Machine-learning estimates, not calculations

ML-estimated r²SCAN+rVV10 run on TaRuSb(110)/BP(100) stack finished: work of separation (WoS) = 3.41 J/m²
ML-estimated r²SCAN+rVV10 run on Nb3B2(100)/HfSiO4(100) stack (remark: this method failed a lab check: work of separation) finished: work of separation (WoS) = 2.02 J/m²
ML-estimated r²SCAN+rVV10 run on Ta2C(0001)/CuAl2(110) stack finished: work of separation (WoS) = 4.06 J/m²
ML-estimated r²SCAN+rVV10 run on R-3m PtTe(0001) on R32 Ni3S2(10-11) finished: work of separation (WoS) = 0.82 J/m²
ML-estimated r²SCAN+rVV10 run on WC(10-10)/Ni3P(100) stack finished: work of separation (WoS) = 3.55 J/m²
ML-estimated r²SCAN+rVV10 run on NiAl(110) on CaO(110) (rock salt structure) (remark: this method failed a lab check: a work of adhesion's change between two substrates) finished: interfacial cleavage energy = 1.62 J/m²
ML-estimated r²SCAN+rVV10 run on K2SiF6(111)/Cs2O(0001) stack finished: work of separation (WoS) = 0.18 J/m²
ML-estimated r²SCAN+rVV10 run on Si3Ge(110) [diamond structure (100)]/Ba2MgWO6(100) stack finished: work of separation (WoS) = 1.94 J/m²
ML-estimated r²SCAN+rVV10 run on Ni(111) bonded to brookite-structured TiO2(001) (remark: this method failed a lab check: a work of adhesion's change between two substrates) finished: interfacial cleavage energy = 1.4 J/m²
ML-estimated r²SCAN+rVV10 run on R-3m Y2C(10-14) on P3221 SiO2(10-10) (remark: this method failed a lab check: work of separation) finished: work of separation (WoS) = 2.99 J/m²
ML-estimated r²SCAN+rVV10 run on CaSO4(100)/CuBSe2(101) stack finished: work of separation (WoS) = 0.39 J/m²
ML-estimated r²SCAN+rVV10 run on Pm-3m LuPd(111) on Pn-3m SiC2N4(111) (remark: this method failed a lab check: work of separation) finished: work of separation (WoS) = 1.79 J/m²
ML-estimated r²SCAN+rVV10 run on NiPS3(001)/Mg3Nb6O11(0001) stack finished: work of separation (WoS) = 1.1 J/m²
ML-estimated r²SCAN+rVV10 run on Ca2Ge(001)/BaGeF6(01-12) stack finished: work of separation (WoS) = 1.34 J/m²
ML-estimated r²SCAN+rVV10 run on NbTe4(110)/Pd4Se(110) stack finished: work of separation (WoS) = 1.94 J/m²
ML-estimated r²SCAN+rVV10 run on CuAl(10-1)/BaMg2Sb2(0001) stack (remark: this method failed a lab check: work of separation) finished: work of separation (WoS) = 1.55 J/m²
ML-estimated r²SCAN+rVV10 run on WC(10-10)/tetragonal ZrO2(001) stack (remark: this method failed a lab check: work of separation) finished: work of separation (WoS) = 1.1 J/m²
ML-estimated r²SCAN+rVV10 run on TaB(010)/RuIn3(001) stack (remark: this method failed a lab check: work of separation) finished: work of separation (WoS) = 3.64 J/m²
ML-estimated r²SCAN+rVV10 run on Fm-3m KH(100) on I4/mmm Sr3Ti2O7(001) finished: work of separation (WoS) = 0.85 J/m²
ML-estimated r²SCAN+rVV10 run on NiB(110)/Pm(0001) stack finished: work of separation (WoS) = 3.35 J/m²
ML-estimated r²SCAN+rVV10 run on BAs(111)B/HfSe2(0001) stack finished: work of separation (WoS) = 0.77 J/m²
ML-estimated r²SCAN+rVV10 run on PdCu3(111)/NdMg2(111) stack finished: work of separation (WoS) = 2.68 J/m²
ML-estimated r²SCAN+rVV10 run on CuPd(110) bonded to graphite-structured C(0001) (remark: this method failed its lab check) finished: interfacial cleavage energy = 0.54 J/m²
ML-estimated r²SCAN+rVV10 run on Pnma ZrPtGe(001) on F-43m ZnSe(110) (remark: this method failed a lab check: work of separation) finished: work of separation (WoS) = 1.14 J/m²
ML-estimated r²SCAN+rVV10 run on TiSb2(101)/OsAl2(001) stack (remark: this method failed a lab check: work of separation) finished: work of separation (WoS) = 1.86 J/m²
ML-estimated r²SCAN+rVV10 run on HfW2(110)/LaCd(110) stack finished: work of separation (WoS) = 3.25 J/m²
ML-estimated r²SCAN+rVV10 run on Pt2Ge(10-10)/Ba3SiO5(110) stack (remark: this method failed a lab check: work of separation) finished: work of separation (WoS) = 1.36 J/m²
ML-estimated r²SCAN+rVV10 run on Pt6Si5(001)/LaOF(101) stack (remark: this method failed a lab check: work of separation) finished: work of separation (WoS) = 1.33 J/m²
ML-estimated r²SCAN+rVV10 run on RuB2(110)/CaCN2(11-20) stack (remark: this method failed a lab check: work of separation) finished: work of separation (WoS) = 1.35 J/m²
ML-estimated r²SCAN+rVV10 run on La2O2Te(102)/ZnAl2Se4(001) stack finished: work of separation (WoS) = 1.19 J/m²
ML-estimated r²SCAN+rVV10 run on Hf2Si(101)/Ti2AlN(0001) stack finished: work of separation (WoS) = 3.95 J/m²
ML-estimated r²SCAN+rVV10 run on R-3m RbYS2(10-11) on Fm-3m Li2Te(111) finished: work of separation (WoS) = 0.43 J/m²